Crystal	Symmetry	System	Method	Remark	Result
AlTaO4	C2/m	W on Ta's site	ML-r2SCAN with HSE06 band edges	further charges may be stable	transition level above valence band (+1/0) 4.0 eV
ZrNCl monolayer in contact with NbSe₂	-	-	ML-r2SCAN+rVV10	-	unrelaxed work of separation 0.2 J/m²
ReBa₂RbO₆	P2₁/c	-	ML-r2SCAN meta-GGA	without LO-TO splitting	highest zone-center phonon 800 cm-1
amorphous S59Ga5In7Se29	-	-	ML-r2SCAN with HSE06's shift	a learned potential made the glass; this method failed a lab check	estimated Tauc gap 1.7 eV
LaPt₄Mg(110) slab	Cmmm	-	ML-RPBE	-	adsorption energy of H by RPBE -0.5 eV
film of Cmcm NaAlF₄(010) on Pnma GdAlO₃(100), fit 3	-	-	ML-r2SCAN+rVV10	this method failed a lab check	work of separation 0.8 J/m²
bilayer ZrI2	-	-	ML-r2SCAN+rVV10	this method failed a lab check	work of separation 0.25 J/m²
Sr₄NaGeSe₄(110) slab	P4̄	from the bulk band edges	ML-r2SCAN+rVV10	-	ionization potential 3.6 eV
YTiNbO6	Pna21	-	ML-HSE06 hybrid DFT	-	estimated band gap 4.7 eV
ZnO/Mg₀.₁₈₇₅Cd₀.₁₈₇₅Zn₀.₆₂₅O heterostructure on a (101̄0) GaN substrate	-	-	ML-HSE06 + spin-orbit coupling	this method failed a lab check	electron barrier from the first layer into the second -0.2 eV
In₅CaGe	P4/mmm	-	ML-r2SCAN meta-GGA	-	formation energy -0.2 eV/atom
mullite-type Fe₄Bi₂O₉	-	at 300 K	ML-r2SCAN+U	-	isotopically pure lattice thermal conductivity 4 W/(m K)